Values estimated by a neural network.

[ML-r2SCAN+U shifted to the HSE06 gap] Cs4HfZrBr12 (No. 2): E_onset (direct absorption, α = 1/μm) = 3.9 eV
[ML-r2SCAN shifted to the HSE06 gap] Ca2SbN3 (No. 97): E_onset (direct absorption, α = 1/μm) = 2.7 eV
[ML-r2SCAN+rVV10 shifted to the HSE06 gap] RbAlSe2 (No. 15): E_onset (direct absorption, α = 1/μm) = 4.1 eV
[ML-r2SCAN+U shifted to the HSE06 gap] Ba2CeMoO6 (No. 2): E_onset (direct absorption, α = 1/μm) = 1.7 eV